Estimates, from a fitted model

Columns: ML-estimated volume per atom [Å^3]; ML-estimated bulk modulus [GPa]; ML-estimated highest zone-centre phonon frequency [cm^-1]
Sc2CrGe3 = 17.06 106 300
Ca$_{6}$Ga$_{5}$N = 23.9 48.2 380
PrHO = 14.47 96 1070
Al3Pt4.7Pd0.3 = 14.40 218 361
Fe$_{2}$Se$_{2}$O$_{9}$ = 12.98 52 972
monoclinic Ho$_{3}$Zr$_{3}$O$_{10}$F (P2$_{1}$/c, No. 14) = 12.91 166 797
HoTm3Ag4Sb8 = 23.9 69 173
Cs$_{2}$GeSi$_{6}$F$_{15}$ = 18.43 12.0 861